# Estimates from a network trained on simulations for known or invented materials

Calculations on CuBiS2 (space group P2/c, #13) with ML-r2SCAN + SOC yield a valence-band spin splitting of 0.0 meV. With ML-r2SCAN + SOC, we obtain for S23H22BrP3F3 (space group P1, #1) a valence-band spin splitting of 1.6 meV. With ML-r2SCAN + SOC, we obtain for Sr3Cd2As2P14Se6 (space group Pnma) a valence-band spin splitting of 0.0 meV. Calculations on KAu (space group Pm-3m) with ML-r2SCAN + SOC yield a valence-band spin splitting of 0.0 meV. With ML-r2SCAN + SOC, we obtain for Ca2TaTe4 (space group Cm, #8) a valence-band spin splitting of 28.8 meV. With ML-r2SCAN + SOC, we obtain for FrRb2Ag3As2 (space group R-3m, #166) a valence-band spin splitting of 0.0 meV. With ML-r2SCAN + SOC, we obtain for C16H13IN2O3 (space group Cc, #9) a valence-band spin splitting of 3.7 meV. Calculations on BaCa(SO4)2 (space group P-3m1, #164) with ML-r2SCAN + SOC yield a valence-band spin splitting of 0.0 meV.